| compound | space group | system | theory | energy to exchange two nearby atoms [eV] |
|---|---|---|---|---|
| MgSi2O5 | P-1 | Mg and Si on each other's sites, charge: 0 | ML-r²SCAN | 2.12 |